Neural-network predictions for real and hypothetical materials.

compound, symmetry, theory, conduction-band effective mass [mₑ]
monoclinic Sr2BSe4, P21/c, ML-r2SCAN+rVV10, 1.57
triclinic AgC3O2N4H3, P-1, ML-r2SCAN, 4.2
triclinic C19H16ClNO, P-1, ML-r2SCAN+rVV10, 6.9
trigonal K2Zn2Ge6S15, P-3c1, ML-r2SCAN, 0.62
ScSnNbO6, Pbca, ML-r2SCAN, 1.29
monoclinic MgCrSiO5, Cc, ML-r2SCAN+U, 2.47
monoclinic C16H12Cl2OS, P21, ML-r2SCAN+rVV10, 6.5
rhombohedral K6SO6, R-3, ML-r2SCAN, 0.54